Formula	Symmetry	Method	Mean linear thermal expansion coefficient at 300 K from r2SCAN [10⁻⁶/K]
Sr3Cu4Si4	Immm	ML-r2SCAN, quasi-harmonic to first order	15